Surrogate-model predictions

{"formula": "Fe2P-type Pd2Si(10-10)/t-HfO2(101) interface", "xc": "estimated r2SCAN+rVV10", "remark": "this method failed a lab check: work of separation", "ideal work of separation (W_sep) [J/m2]": 1.46}
{"formula": "β-Ta2N(11-2-1)/hexagonal La10Si8O3(10-10) interface", "xc": "estimated r2SCAN+rVV10", "ideal work of separation (W_sep) [J/m2]": 2.5}
{"formula": "Hf(0001)–fluorite-type BaF2(111) interface", "xc": "estimated r2SCAN+rVV10", "remark": "this method failed a lab check: a work of adhesion's change between two substrates", "separation work [J/m2]": 0.84}
{"formula": "orthorhombic CoGe2(111)/NaCl-type InTe(111) interface", "xc": "estimated r2SCAN+rVV10", "ideal work of separation (W_sep) [J/m2]": 1.1}
{"formula": "Pmmn Cu3Al(001) on P42/mnm ZnF2(110)", "xc": "estimated r2SCAN+rVV10", "remark": "this method failed a lab check: work of separation", "ideal work of separation (W_sep) [J/m2]": 0.75}
{"formula": "hexagonal Tm(10-10)/P-Ti3AlC(100) interface", "xc": "estimated r2SCAN+rVV10", "ideal work of separation (W_sep) [J/m2]": 2.62}
{"formula": "monoclinic Pt6Si5(001)/hexagonal SrIn2P2(0001) interface", "xc": "estimated r2SCAN+rVV10", "remark": "this method failed a lab check: work of separation", "ideal work of separation (W_sep) [J/m2]": 2.38}
{"formula": "orthorhombic BaAg2(112)/orthorhombic IrSi(101) interface", "xc": "estimated r2SCAN+rVV10", "ideal work of separation (W_sep) [J/m2]": 2.1}
{"formula": "hexagonal Zr(10-11)/half-Heusler TaRuSb(100) interface", "xc": "estimated r2SCAN+rVV10", "remark": "this method failed a lab check: work of separation", "ideal work of separation (W_sep) [J/m2]": 3.23}
{"formula": "orthorhombic Nb3B4(001)/tetragonal SnO2(110) interface", "xc": "estimated r2SCAN+rVV10", "remark": "this method failed a lab check: work of separation", "ideal work of separation (W_sep) [J/m2]": 3.27}
{"formula": "hexagonal perovskite Ba5Nb4O15(0001)/monoclinic ScAl3N4(010) [wurtzite (11-20)] interface", "xc": "estimated r2SCAN+rVV10", "ideal work of separation (W_sep) [J/m2]": 1.04}
{"formula": "I4/mmm Cs2HgO2(101) on Pnma SnSe(100)", "xc": "estimated r2SCAN+rVV10", "ideal work of separation (W_sep) [J/m2]": 0.23}
{"formula": "La(001)–Pd-terminated delafossite-type PdCoO2(0001) interface", "xc": "estimated r2SCAN+rVV10", "remark": "this method has passed no lab check, and failed one on pairs that react", "separation work [J/m2]": 4.42}
{"formula": "P-6m2 MoC(10-10) on P21/c As2S3(010)", "xc": "estimated r2SCAN+rVV10", "remark": "this method failed a lab check: work of separation", "ideal work of separation (W_sep) [J/m2]": 1.08}
{"formula": "cubic CoGa(110)/monoclinic Cu2SnS3(010) interface", "xc": "estimated r2SCAN+rVV10", "remark": "this method failed a lab check: work of separation", "ideal work of separation (W_sep) [J/m2]": 1.28}
{"formula": "trigonal ZrSe2(0001)/monoclinic PrCuS2(001) interface", "xc": "estimated r2SCAN+rVV10", "ideal work of separation (W_sep) [J/m2]": 0.35}
{"formula": "rhombohedral Ni3Se2(10-11)/tetragonal TaMoN(001) interface", "xc": "estimated r2SCAN+rVV10", "ideal work of separation (W_sep) [J/m2]": 1.45}
{"formula": "tetragonal TaO2(100)/tetragonal Ti5Se4(100) interface", "xc": "estimated r2SCAN+rVV10", "ideal work of separation (W_sep) [J/m2]": 1.34}
{"formula": "P63/mmc Nb4AlC3(0001) on P4/mmm TiAl(110)", "xc": "estimated r2SCAN+rVV10", "ideal work of separation (W_sep) [J/m2]": 4.16}
{"formula": "P63/mmc Zn(0001) on P-6m2 LiPd(10-10)", "xc": "estimated r2SCAN+rVV10", "ideal work of separation (W_sep) [J/m2]": 2.66}
{"formula": "cubic CoCr2O4(100)/tetragonal ThOTe(001) interface", "xc": "estimated r2SCAN+rVV10", "ideal work of separation (W_sep) [J/m2]": 1.35}
{"formula": "tetragonal ZnGeAs2(110)/cubic Si(100) interface", "xc": "estimated r2SCAN+rVV10", "ideal work of separation (W_sep) [J/m2]": 1.78}
{"formula": "tetragonal Nb4O5(201)/body-centered cubic W(110) interface", "xc": "estimated r2SCAN+rVV10", "ideal work of separation (W_sep) [J/m2]": 3.16}
{"formula": "trigonal Ti3O(0001)/zinc-blende BN(110) interface", "xc": "estimated r2SCAN+rVV10", "remark": "this method failed a lab check: work of separation", "ideal work of separation (W_sep) [J/m2]": 3.87}